Compound & Space group & Case & Method & Remark & Result \\
\hline
NaTaWN$_4$ & P-1 & - & ML-r²SCAN+rVV10 & - & estimated band gap 1.8 eV \\
Ce$_6$Sn$_8$PdAu$_7$ & P2$_1$ & - & ML-r²SCAN & - & formation energy -0.8 eV atom⁻¹ \\
Ta$_5$WYC$_5$ & P4/nmm & - & ML-r²SCAN & - & rigidity modulus 167 GPa \\
Nb$_5$Al$_5$Cr$_4$CuPd$_3$ & P4/mmm & (101) face & ML-r²SCAN & - & E$_{vac}$ − E$_F$ 4.1 eV \\
Al$_{0.5625}$In$_{0.4375}$As/Zn$_{0.8125}$Cd$_{0.0625}$Mg$_{0.125}$Se interface, pseudomorphic on GaAs(001) & - & - & ML-HSE06 with spin–orbit coupling & this method failed a lab check & hole barrier from In$_{0.4375}$Al$_{0.5625}$As into Zn$_{0.8125}$Cd$_{0.0625}$Mg$_{0.125}$Se 0.9 eV \\
Ba6Mo5AsO24 & P-1 & - & ML-r²SCAN & - & rigidity modulus 25 GPa \\
Y$_3$ScIr$_8$ & P2 & - & ML-r²SCAN & - & bulk modulus K 214 GPa \\
Sr$_2$TiWN$_4$ & P4mm & - & ML-r²SCAN & - & formation energy -1.2 eV atom⁻¹ \\
Ca$_2$La$_2$O$_5$ & P4$_2$/ncm & - & ML-PBE0 & - & formation energy -3.2 eV atom⁻¹ \\
Al-W-Sr-Hf-O glass (cation ratio Al:W:Sr:Hf = 60:26:7:7) & - & - & ML-r²SCAN & a learned potential made the glass & low-frequency dielectric constant 10 \\
KLiSO$_4$ & P31c & (10-10) face & ML-r²SCAN & - & ionization energy 5.8 eV \\
BiMn2O2(PO4) & Pnma & - & ML-r²SCAN+U & - & formation energy -2.2 eV atom⁻¹ \\
Pm-3m PrMg(110) on F-43m GaSb(111)B, fit 2 & - & - & ML-r²SCAN+rVV10 with HSE06 band edges & this method failed a lab check; 4f levels left out & Schottky barrier Φ$_n$ 0.5 eV \\
monolayer GeS on Ir(110) & - & - & ML-r²SCAN+rVV10 with HSE06 band edges & this method failed a lab check & Schottky barrier Φ$_n$ 0.9 eV \\
VZr deposited on a-HfSiO$_4$ & - & - & ML-r²SCAN & a learned potential made the glass; this method failed a lab check & effective workfunction Φ$_{eff}$ 3.9 eV \\
SrYMgTaO$_6$ & P2$_1$ & - & ML-r²SCAN & - & bulk modulus K 157 GPa \\
Li4NbAsRu2O12 & P21/c & (201) surface & ML-r²SCAN & - & E$_{surf}$ 1.0 J m⁻² \\
Bi$_4$MnSe$_7$ & C2/m & (10-1) face & ML-r²SCAN+rVV10 & - & ionization energy 4.9 eV \\
F-43m ZnS(100)/Fd-3m C(111), fit 3 & - & - & ML-r²SCAN+rVV10 with HSE06 band edges & - & hole barrier from ZnS into C 0.1 eV \\
Sr$_3$Zn$_4$Cu$_2$Si$_6$F$_3$ & Cmcm & - & ML-r²SCAN & - & estimated band gap 0.0 eV \\
ScSbO$_4$ & P2/c & - & ML-r²SCAN & - & ε(0) 14 \\
Be/6H-SiC(0001) interface & - & - & ML-r²SCAN & - & specific interfacial energy 2.1 J m⁻² \\
YCo$_3$ & Cmcm & (001) face & ML-r²SCAN & - & E$_{vac}$ − E$_F$ 3.0 eV \\
Ba$_2$Nb$_2$O$_7$ & P-1 & antisite niobium on the barium sublattice ($\mathrm{Nb_{Ba}}$), at the chemical potential limit most favorable to the defect & ML-r²SCAN with HSE06 band edges & further charges may be stable & formation energy ΔE$_f$ with the Fermi level at the center of the bandgap 0.4 eV \\
monolayer phosphorene on TaN(100) & - & - & ML-r²SCAN+rVV10 & - & energy per unit area to separate the interface into unrelaxed slabs 3.0 J m⁻² \\
amorphous S88Y12 oxide & - & - & an ML model of a learned potential & - & mass density (ρ) 3.1 g/cm3 \\
K2MnS2 & Ibam & Mn and K on each other's sites, charge: 0 & ML-r²SCAN+rVV10 & - & close anti-site pair energy 2.6 eV \\
CsGaSe$_2$ & C2/c & - & ML-DD-r²SCANH with spin-orbit coupling & - & estimated band gap 4.3 eV \\
Fm-3m SrO(100)/R3m MoS$_2$(0001) & - & - & ML-r²SCAN+rVV10 & this method failed a lab check & work of separation 0.4 J m⁻² \\
NbPtSi/Ga$_2$AsP(001) interface & - & - & ML-r²SCAN & - & specific interfacial energy 1.3 J m⁻² \\
Cs$_2$Mg(TeO$_3$)$_2$ & I4/m & - & ML-r²SCAN & - & formation energy -1.7 eV atom⁻¹ \\
CaCd(AsO4)(OH) & C2/c & Ca vacancy & ML-r²SCAN with HSE06 band edges & further charges may be stable & donor level (+/0) above E$_v$ 1.1 eV \\